Surrogate-model predictions

ML-predicted r2SCAN+rVV10 run on BiSe₂ (100) covered by Cs₂TeCl₆ (110) finished: interface separation energy = 0.3 J/m²
ML-predicted r2SCAN+rVV10 run on TiGe₂ (111) covered by Pb (100) finished: interface separation energy = 1 J/m²
ML-predicted r2SCAN+rVV10 run on Immm K2PtS2(001) on P42/mnm RuIn3(001) finished: interface separation energy = 0.8 J/m²
ML-predicted r2SCAN+rVV10 run on La₂Pd₂O₅ (110) covered by CdAs₂ (110) finished: interface separation energy = 1 J/m²
ML-predicted r2SCAN+rVV10 run on Ca₂Ge (100) covered by cubic C (111) finished: interface separation energy = 1.8 J/m²
ML-predicted r2SCAN+rVV10 run on Ni₃B (011) covered by ZrGe₂ (001) finished: interface separation energy = 3.7 J/m²
ML-predicted r2SCAN+rVV10 run on Fd-3m CoAl2O4(110) on Pnma LaFeO3(100) finished: interface separation energy = 3.1 J/m²
ML-predicted r2SCAN+rVV10 run on Cmcm ScSi(010) on R-3m RbLuSe2(10-14) (remark: this method failed a lab check: work of separation) finished: interface separation energy = 0.9 J/m²